Approximate values from a learned model for possibly hypothetical materials.

With ML-r²SCAN, we obtain for the (101̄1) SrAl₂H₂ surface (P3̄m1) a work function of 3.68 eV.

Calculations on In₅H₄S₁₀Cl₆ (Cmm2) with ML-r²SCAN+rVV10 yield an energy of formation of -0.73 eV/atom.

Calculations on the (100) TiPtCuIn surface (F4̄3m) with ML-r²SCAN yield a work function of 4.45 eV.

With ML-HSE06, we obtain for Si₂O₃S (P2₁) an estimated band gap of 6.04 eV.

With ML-r²SCAN, we obtain for Ra2MgMoO6 (Fm-3m) (remark: without LO-TO splitting) a top optical phonon of 750 cm-1.

Calculations on single-layer ZrS₂ supported on Mo(111) with ML-r²SCAN+rVV10 with HSE06 band edges (remark: this method failed a lab check) yield an electron barrier of 0.53 eV.

Calculations on the (100) Li₃MgBe₂P₃ surface (I4mm) with an ML model of the study of adsorption in HSE06 (starting from r²SCAN+rVV10's structures) yield an adsorption energy of O by HSE06 of -0.32 eV.

Calculations on Na on the Ca site (Na_Ca) in CaO (Fm3̄m) with ML-r²SCAN with HSE06 band edges (remark: further charges may be stable) yield a transition level above valence band (0/-1) of 0.77 eV.

Calculations on glassy (Y₂O₃)₀.₃₂₅(TiO₂)₀.₄₁₁(HfO₂)₀.₂₆₅ with ML-r²SCAN+rVV10 (remark: a learned potential made the glass) yield a formation energy of -3.71 eV/atom.

Calculations on amorphous Si39Y31Al25B5 oxide with ML-r²SCAN (remark: a learned potential made the glass) yield a static dielectric constant of 9.0.

With ML-r²SCAN+U, we obtain for RbMnF₄ (C2/c) a bulk modulus of 36.5 GPa.

With ML-r²SCAN, we obtain for the (011) surface of Zn(IO3)2·H2O (P21/c) a surface energy of 0.31 J/m2.

Calculations on migration of the O vacancy in Y₄MgGa₃O₁₂ (P1̄) (path: the easiest) with ML-r²SCAN on a learned potential's paths yield a migration barrier of 0.84 eV.

With ML-r²SCAN+U on a learned potential's paths, we obtain for migration of the Mg vacancy in Mg₃Nb₉O₂₀ (P1) (ion charge: 2, path: the easiest) a migration barrier of 1.42 eV.

With ML-r²SCAN+rVV10 with HSE06 band edges, we obtain for single-layer WSi₂N₄ supported on TaN(100) (remark: this method failed a lab check) an electron barrier of 0.09 eV.

With an ML model of a dielectric-dependent hybrid with spin–orbit coupling, we obtain for the KTaO₃/Ba₀.₅Sr₀.₅Hf₀.₂₅Ti₀.₇₅O₃ heterojunction, strained to KTaO₃ (001) (remark: this method failed a lab check) a hole barrier from the first layer into the second of -0.24 eV.

With ML-r²SCAN, we obtain for Cl2O5 (P21/c) a hole mass of 5.9 m_e.

Calculations on Ba₃Ga₂Ge₃Se₁₄ (Cmc2₁) with ML-r²SCAN+rVV10 yield an estimated band gap of 1.47 eV.

Calculations on the (211) surface of BeZn3Te4 (P-43m) with ML-r²SCAN+rVV10 yield a surface energy of 0.61 J/m2.

Calculations on the (11-20) surface of Rb2CuSiO4 (P63mc) with ML-r²SCAN yield a surface energy of 0.37 J/m2.

Calculations on Sr₂Ga₆O₁₁ (Pnnm) with ML-r²SCAN+rVV10 yield a bulk modulus of 116 GPa.

Calculations on glassy (Ta₂O₅)₀.₅₁₅(ZrO₂)₀.₄₈₅ with ML-r²SCAN+rVV10 (remark: a learned potential made the glass) yield a Young's modulus of 103 GPa.

With ML-r²SCAN, we obtain for a-HfO₂ with a crystalline IrRu metal gate, interfacial oxygen 4.5 nm⁻² (remark: a learned potential made the glass; this method failed a lab check) an effective work function of 5.35 eV.

Calculations on Ru(0001) on HfN(110) (rock salt structure) with ML-r²SCAN+rVV10 (remark: this method failed a lab check) yield a work of separation of 4.23 J/m².

Calculations on a neutral S vacancy (V_S) in Rb₂Ge₂TeS₄ (C2) (under sulfur-rich conditions) with ML-r²SCAN+rVV10 yield a defect formation energy of 1.29 eV.

With ML-r²SCAN, we obtain for Ba₃CaBr₄F₄ (P4mm) a mean electron mass of 0.56 m_e.

Calculations on Ni2SiO4 (Pmma) (at 300 K) with ML-r²SCAN yield an isotopically pure lattice thermal conductivity of 17.3 W/(m K).

With ML-r²SCAN, we obtain for the (100) KLiO surface (Cmce) an ionization energy of 1.93 eV.

With ML-r²SCAN+rVV10, we obtain for glassy Si₇₂H₂₁C₇ (1.583 g/cc) (remark: a learned potential made the glass) a formation energy of 0.30 eV/atom.

With ML-r²SCAN, we obtain for ZrPdGa₂ (Pnma) an energy of formation of -0.74 eV/atom.

Calculations on La₂NiS₄O₁₃ (Cmce) with ML-HSE06, on the structure from r²SCAN+U yield an electronic permittivity of 2.93.

Calculations on fcc Cu(110) on tetragonal SrO₂(001) with ML-r²SCAN+rVV10 with HSE06 band edges (remark: this method failed a lab check) yield an electron barrier of 3.15 eV.